# A fitted model's guesses for known or invented materials (not first-principles results)

Calculations on PtTe2 on GaP(001) with ML-DFT-r2SCAN yield an interface energy of 0.70 J/m².

With ML-RPBE, we obtain for the (011) surface of Sn2Te7O18 (P-1, #2) an adsorption energy of H by RPBE of 0.25 eV.

Calculations on CaPd2Ge2 (calcium palladium germanide) (I4/mmm, #139) with ML-DFT-r2SCAN yield a phonon-limited resistivity at 300 K of 22.5 μΩ cm.

Calculations on Pt63Sn intermetallic (Fm-3m, #225) with ML-DFT-r2SCAN yield a bulk modulus of 270 GPa.